Neural-network predictions:

- AsSnW in Cmcm, (0 1 0) slab: ML-PBEsol work function 4.47 eV